# Values estimated by a neural network for known or invented materials

When the InₓAl₁₋ₓSb (x = 0.125)/InP₁₋ₓSbₓ (x = 0.5) heterojunction, pseudomorphic on In₀.₀₆₂₅Al₀.₉₃₇₅Sb(001) is calculated with ML-HSE06 + spin-orbit coupling (remark: this method failed a lab check), the barrier height for holes going from In₀.₁₂₅Al₀.₈₇₅Sb to InP₀.₅Sb₀.₅ is 0.0 eV.
When the Ag₁₋ₓSnₓ (x = 0.28125)/Si₁₋ₓGeₓ (x = 0.34375) heterojunction, pseudomorphic on Si₀.₇₅Ge₀.₂₅(001) is calculated with ML-HSE06 + spin-orbit coupling (remark: this method failed a lab check), the barrier height for holes going from Ag₀.₇₁₈₇₅Sn₀.₂₈₁₂₅ to Si₀.₆₅₆₂₅Ge₀.₃₄₃₇₅ is 0.2 eV.
We ran ML-HSE06 + spin-orbit coupling on Al0.125Ga0.875N/Mg0.25Cd0.125Zn0.625O on GaN(0001) (remark: this method failed a lab check) and found that its barrier height for holes going from Al₀.₁₂₅Ga₀.₈₇₅N to Mg₀.₂₅Cd₀.₁₂₅Zn₀.₆₂₅O is 0.0 eV.
When the ZnₓMg₁₋ₓSe (x = 0.8125)/Si heterojunction, pseudomorphic on GaAs(001) is calculated with ML-HSE06 + spin-orbit coupling (remark: this method failed a lab check), the barrier height for holes going from Zn₀.₈₁₂₅Mg₀.₁₈₇₅Se to Si is -1.0 eV.
We ran ML-HSE06 + spin-orbit coupling on the GaAs₁₋ₓPₓ (x = 0.625)/GaSb heterojunction, pseudomorphic on InAs(001) (remark: this method failed a lab check) and found that its barrier height for holes going from GaAs₀.₃₇₅P₀.₆₂₅ to GaSb is -0.4 eV.
We ran ML-HSE06 + spin-orbit coupling on Si0.875Sn0.125/Si0.71875Ge0.28125 on Si0.5Ge0.5(001) (remark: this method failed a lab check) and found that its barrier height for holes going from Si₀.₈₇₅Sn₀.₁₂₅ to Si₀.₇₁₈₇₅Ge₀.₂₈₁₂₅ is 0.1 eV.
When the Si₁₋ₓGeₓ (x = 0.84375)/Si₁₋ₓGeₓ (x = 0.5) heterojunction, pseudomorphic on Si₀.₇₁₈₇₅Ge₀.₂₈₁₂₅(001) is calculated with ML-HSE06 + spin-orbit coupling (remark: this method failed a lab check), the barrier height for holes going from Si₀.₁₅₆₂₅Ge₀.₈₄₃₇₅ to Si₀.₅Ge₀.₅ is 0.4 eV.
We ran ML-HSE06 + spin-orbit coupling on the InₓGa₁₋ₓAs (x = 0.8125)/InₓAl₁₋ₓP (x = 0.8125) heterojunction, pseudomorphic on InP(001) (remark: this method failed a lab check) and found that its barrier height for holes going from In₀.₈₁₂₅Ga₀.₁₈₇₅As to In₀.₈₁₂₅Al₀.₁₈₇₅P is 0.6 eV.
We ran ML-HSE06 + spin-orbit coupling on the In₀.₃₁₂₅Al₀.₃₇₅Ga₀.₃₁₂₅As/InₓGa₁₋ₓAs (x = 0.5) heterojunction, pseudomorphic on InP(001) (remark: this method failed a lab check) and found that its barrier height for holes going from In₀.₃₁₂₅Al₀.₃₇₅Ga₀.₃₁₂₅As to In₀.₅Ga₀.₅As is -0.1 eV.
We ran ML-HSE06 + spin-orbit coupling on the InₓAl₁₋ₓP (x = 0.5)/ZnSe heterojunction, pseudomorphic on InP(110) (remark: this method failed a lab check) and found that its barrier height for holes going from In₀.₅Al₀.₅P to ZnSe is 0.2 eV.
We ran ML-HSE06 + spin-orbit coupling on the InAs/AlₓGa₁₋ₓSb (x = 0.6875) heterojunction, pseudomorphic on In₀.₇₅Al₀.₂₅As(001) (remark: this method failed a lab check) and found that its barrier height for holes going from InAs to Al₀.₆₈₇₅Ga₀.₃₁₂₅Sb is -0.4 eV.
When the Si₁₋ₓGeₓ (x = 0.28125)/Si₀.₇₅Ge₀.₁₅₆₂₅Sn₀.₀₉₃₇₅ heterojunction, pseudomorphic on Si₀.₅Ge₀.₅(001) is calculated with ML-HSE06 + spin-orbit coupling (remark: this method failed a lab check), the barrier height for holes going from Si₀.₇₁₈₇₅Ge₀.₂₈₁₂₅ to Si₀.₇₅Ge₀.₁₅₆₂₅Sn₀.₀₉₃₇₅ is -0.1 eV.
When In0.75Ga0.25As/Zn0.9375Mg0.0625S0.1875Se0.8125 on In0.875Al0.125As(001) is calculated with ML-HSE06 + spin-orbit coupling (remark: this method failed a lab check), the barrier height for holes going from In₀.₇₅Ga₀.₂₅As to Zn₀.₉₃₇₅Mg₀.₀₆₂₅S₀.₁₈₇₅Se₀.₈₁₂₅ is 0.7 eV.
We ran ML-HSE06 + spin-orbit coupling on the GaAs/Zn₀.₇₅Mg₀.₂₅S₀.₂₅Se₀.₇₅ heterojunction, pseudomorphic on AlAs(001) (remark: this method failed a lab check) and found that its barrier height for holes going from GaAs to Zn₀.₇₅Mg₀.₂₅S₀.₂₅Se₀.₇₅ is 1.2 eV.
When the Al₀.₆₂₅Ga₀.₃₇₅As₀.₅₆₂₅P₀.₄₃₇₅/ZnₓCd₁₋ₓSe (x = 0.875) heterojunction, pseudomorphic on GaAs(001) is calculated with ML-HSE06 + spin-orbit coupling (remark: this method failed a lab check), the barrier height for holes going from Al₀.₆₂₅Ga₀.₃₇₅As₀.₅₆₂₅P₀.₄₃₇₅ to Zn₀.₈₇₅Cd₀.₁₂₅Se is 0.4 eV.
When In0.4375Ga0.5625As/Al0.0625Ga0.9375As on InP(110) is calculated with ML-HSE06 + spin-orbit coupling (remark: this method failed a lab check), the barrier height for holes going from In₀.₄₃₇₅Ga₀.₅₆₂₅As to Al₀.₀₆₂₅Ga₀.₉₃₇₅As is -0.1 eV.